Neural-network predictions for possibly hypothetical materials (not simulated directly)

We ran ML-DFT (r2SCAN) on Pt$_{6}$Cu$_{5}$Si [Cmmm, No. 65] and found that its E$_{coh}$ is 5.20 eV per atom.

When MgC$_{4}$N$_{6}$ [Pnma, No. 62] is calculated with ML-r2SCAN+rVV10, the E$_{coh}$ is 5.61 eV per atom.

When C$_{6}$H$_{7}$ClN$_{2}$Se [P$\bar{1}$, No. 2] is calculated with ML-r2SCAN+rVV10, the E$_{coh}$ is 4.58 eV per atom.

When SrLa4Ag [P21/m] is calculated with ML-DFT (r2SCAN), the E$_{coh}$ is 3.42 eV per atom.

We ran ML-DFT (r2SCAN) on Mg$_{5}$Si$_{3}$ [P6$_{3}$/mcm, No. 193] and found that its E$_{coh}$ is 2.92 eV per atom.

We ran ML-DFT (r2SCAN) on SrNi$_{2}$Ba$_{3}$ [P6/mmm, No. 191] and found that its E$_{coh}$ is 2.77 eV per atom.

When KSr$_{3}$CoO$_{6}$ [P$\bar{1}$, No. 2] is calculated with ML-DFT (r2SCAN), the E$_{coh}$ is 4.71 eV per atom.

When C6H4Br2S [P21/c] is calculated with ML-r2SCAN+rVV10, the E$_{coh}$ is 4.70 eV per atom.

We ran ML-DFT (r2SCAN) on Ba$_{3}$Sr$_{2}$ [R$\bar{3}$m, No. 166] and found that its E$_{coh}$ is 1.97 eV per atom.

We ran ML-DFT (r2SCAN) on Hf2Ni5Ir3Pd4 [R32] and found that its E$_{coh}$ is 5.60 eV per atom.

When LiY$_{3}$Ta$_{2}$O$_{8}$F$_{4}$ [I4$_{1}$/a, No. 88] is calculated with ML-DFT (r2SCAN), the E$_{coh}$ is 6.82 eV per atom.

When C$_{14}$H$_{9}$BrOSe [P2$_{1}$, No. 4] is calculated with ML-r2SCAN+rVV10, the E$_{coh}$ is 5.24 eV per atom.

When Al$_{3}$BeB$_{5}$ [R32, No. 155] is calculated with ML-DFT (r2SCAN), the E$_{coh}$ is 5.01 eV per atom.

We ran ML-DFT (r2SCAN) on LiSn2N3 [Cmc21] and found that its E$_{coh}$ is 3.88 eV per atom.

When PdAu5In2 [Pbam] is calculated with ML-DFT (r2SCAN), the E$_{coh}$ is 3.44 eV per atom.

When Sn$_{2}$SiO$_{4}$ [Pbam, No. 55] is calculated with ML-r2SCAN+rVV10, the E$_{coh}$ is 5.32 eV per atom.

We ran ML-DFT (r2SCAN) on SrBiIn$_{2}$O$_{6}$ [R3, No. 146] and found that its E$_{coh}$ is 4.44 eV per atom.

When Pt2AgZn3 [P4/mmm] is calculated with ML-DFT (r2SCAN), the E$_{coh}$ is 3.49 eV per atom.

We ran ML-DFT (r2SCAN) on Sr$_{2}$Pd$_{3}$MgGe$_{4}$ [P$\bar{4}$m2, No. 115] and found that its E$_{coh}$ is 3.97 eV per atom.

We ran ML-DFT (r2SCAN) on Ni$_{2}$Rh$_{5}$Cu$_{2}$ [C2/m, No. 12] and found that its E$_{coh}$ is 4.86 eV per atom.

We ran ML-DFT (r2SCAN) on Ra$_{2}$MgAg$_{2}$ [P4/mbm, No. 127] and found that its E$_{coh}$ is 2.27 eV per atom.

We ran ML-DFT (r2SCAN) on La$_{7}$Al$_{2}$Ag$_{2}$ [P$\bar{3}$1m, No. 162] and found that its E$_{coh}$ is 3.84 eV per atom.

We ran ML-DFT (r2SCAN) on Ba$_{2}$Ni$_{4}$PdSi$_{3}$ [P$\bar{4}$m2, No. 115] and found that its E$_{coh}$ is 4.46 eV per atom.

When Y$_{2}$CrGeC [P$\bar{1}$, No. 2] is calculated with ML-DFT (r2SCAN), the E$_{coh}$ is 5.25 eV per atom.

When La2Pd3Al9 [Cmcm] is calculated with ML-DFT (r2SCAN), the E$_{coh}$ is 4.46 eV per atom.

We ran ML-r2SCAN+rVV10 on AgS [R$\bar{3}$m, No. 166] and found that its E$_{coh}$ is 3.12 eV per atom.

When CaPdAg$_{6}$ [P2/c, No. 13] is calculated with ML-DFT (r2SCAN), the E$_{coh}$ is 3.05 eV per atom.

When Sc$_{3}$GeHS$_{2}$ [R3m, No. 160] is calculated with ML-r2SCAN+rVV10, the E$_{coh}$ is 5.11 eV per atom.

When Ca$_{2}$ThB$_{6}$C$_{3}$ [R$\bar{3}$m, No. 166] is calculated with ML-DFT (r2SCAN), the E$_{coh}$ is 6.33 eV per atom.

We ran ML-r2SCAN+rVV10 on K$_{3}$Pa$_{2}$PuTe$_{6}$ [C2/m, No. 12] and found that its E$_{coh}$ is 4.17 eV per atom.

When Y$_{5}$Al$_{3}$Zn$_{2}$Sn$_{3}$PdRh$_{4}$ [P$\bar{6}$2m, No. 189] is calculated with ML-DFT (r2SCAN), the E$_{coh}$ is 4.72 eV per atom.

We ran ML-DFT (r2SCAN) on Ti2NiB3 [Im-3m] and found that its E$_{coh}$ is 6.25 eV per atom.